ML estimates for known or invented materials

amorphous Si42Sr40Ta18 oxynitride with 38% N by an ML model of a learned potential → density 4.58 g/cm^3
non-crystalline Si0.55Sc0.45O1.226N0.366 by ML-r2SCAN (remark: a learned potential made the glass) → formation energy per atom -2.77 eV atom⁻¹
GaSb(110)–LaSi interface by ML-r2SCAN → interfacial energy -0.47 J/m^2
monoclinic sodium lithium scandium oxide (Na10Li5Sc3O12) (P2_1/c) by ML-r2SCAN → effective mass of a hole (m*h) 7.5 mₑ
Sr2CeF8 (C2/m) by ML-r2SCAN → effective mass of a hole (m*h) 7.0 mₑ
Re(0001) deposited on Sn-terminated CaSnO3(010) by ML-r2SCAN+rVV10 (remark: this method failed a lab check) → ideal work of separation 2.51 J/m^2
non-crystalline Ge42In26Te21Se11 by ML-r2SCAN+rVV10 (remark: a learned potential made the glass) → density 5.70 g/cm^3
hexagonal CaMg7Ag5 intermetallic (P6/mmm) by ML-PBEsol → shear modulus G 25.6 GPa